Estimates for ideal, clean interfaces

## Rh(111)/Ca(100)
estimated r²SCAN+rVV10 results
work of separation W_sep: 2.8 J m-2

## tetragonal YSi2(001)/KPrS2(10-14)
estimated r²SCAN+rVV10 results
remark: this method failed a lab check: work of separation
work of separation W_sep: 0.6 J m-2

## Ce(001) on top of MoN-terminated δ-MoN-type MoN(11−20)
estimated r²SCAN+rVV10 results
remark: this method has passed no lab check, and failed one on pairs that react
work of separation W_sep: 3.6 J m-2

## YScO3(001)/LaGaO3(100)
estimated r²SCAN+rVV10 results
work of separation W_sep: 3 J m-2

## ZrB12(100)/K3OI(100)
estimated r²SCAN+rVV10 results
remark: this method failed a lab check: work of separation
work of separation W_sep: 2.4 J m-2

## SrPd5(10-10)/TiTc(100)
estimated r²SCAN+rVV10 results
work of separation W_sep: 4.4 J m-2

## Pnnm OsAs2(010) on Fd-3m ZnFe2O4(111)
estimated r²SCAN+rVV10 results
work of separation W_sep: 1.3 J m-2

## SrMg(100)/ilmenite-type CaSnO3(10-14)
estimated r²SCAN+rVV10 results
remark: this method failed a lab check: work of separation
work of separation W_sep: 2.1 J m-2

## TiTc(100)/Ta2C(0001)
estimated r²SCAN+rVV10 results
work of separation W_sep: 5.6 J m-2

## SrHg(111)/Pd3Sn(111)
estimated r²SCAN+rVV10 results
work of separation W_sep: 2.1 J m-2

## InSe(0001) (P63/mmc)/CrI3(0001)
estimated r²SCAN+rVV10 results
work of separation W_sep: 0.3 J m-2

## Pt(100)/ZrS(001)
estimated r²SCAN+rVV10 results
work of separation W_sep: 2.5 J m-2

## Ba(110) on top of B-type pentoxide-type Ta2O5(110)
estimated r²SCAN+rVV10 results
remark: this method failed a lab check: a work of adhesion's change between two substrates
work of separation W_sep: 1.7 J m-2

## TaRu(110)/BiF3(010)
estimated r²SCAN+rVV10 results
remark: this method failed a lab check: work of separation
work of separation W_sep: 2.1 J m-2

## Nb3Sn(110)/V3S(110)
estimated r²SCAN+rVV10 results
work of separation W_sep: 4.1 J m-2

## TaSi2(0001)/ilmenite-type CaSnO3(0001)
estimated r²SCAN+rVV10 results
remark: this method failed a lab check: work of separation
work of separation W_sep: 0.8 J m-2

## tetragonal MoO2(100)/Pd7Se2(001)
estimated r²SCAN+rVV10 results
work of separation W_sep: 0.9 J m-2

## Fm-3m Ir(100) on P63/mmc PtSb(10-11)
estimated r²SCAN+rVV10 results
work of separation W_sep: 3.3 J m-2

## PbCl2(100)/ZnF2(100)
estimated r²SCAN+rVV10 results
work of separation W_sep: 0.6 J m-2

## InP(110)/CaIn2P2(10-10)
estimated r²SCAN+rVV10 results
work of separation W_sep: 0.9 J m-2

## Pm-3m TmIn3(110) on Fm-3m NaI(110)
estimated r²SCAN+rVV10 results
remark: this method failed a lab check: work of separation
work of separation W_sep: 0.8 J m-2

## Fm-3m Al(100) on Fm-3m PmPo(100)
estimated r²SCAN+rVV10 results
work of separation W_sep: 1.2 J m-2

## TiSi2(021) (Cmcm)/MoSi2(001)
estimated r²SCAN+rVV10 results
work of separation W_sep: 2.5 J m-2

## TiB2(10-11)/K2S(111)
estimated r²SCAN+rVV10 results
remark: this method failed a lab check: work of separation
work of separation W_sep: 0.4 J m-2

## YCu5(10-10)/BaNb4O6(001)
estimated r²SCAN+rVV10 results
work of separation W_sep: 2.1 J m-2

## Re(0001) on top of Al-terminated 211 MAX-type Ti2AlN(0001)
estimated r²SCAN+rVV10 results
remark: this method has passed no lab check, and failed one on pairs that react
work of separation W_sep: 4 J m-2

## Mg(0001) on NiSi2(110) (fluorite structure)
estimated r²SCAN+rVV10 results
remark: this method has passed no lab check, and failed one on pairs that react
work of separation W_sep: 1.8 J m-2

## IrGe(011)/TlBr(100)
estimated r²SCAN+rVV10 results
remark: this method failed a lab check: work of separation
work of separation W_sep: 0.7 J m-2

## I4/mmm HfH2(101) on P-62m TaN(10-10)
estimated r²SCAN+rVV10 results
work of separation W_sep: 3.6 J m-2

## HoTe(100)/TiH2(101)
estimated r²SCAN+rVV10 results
work of separation W_sep: 1.1 J m-2

## Im-3m Na(110) on Cmcm FeAl6(001)
estimated r²SCAN+rVV10 results
work of separation W_sep: 1.2 J m-2

## Pm-3m CoAl(111) on P-3m1 ZrTe2(0001)
estimated r²SCAN+rVV10 results
work of separation W_sep: 2.3 J m-2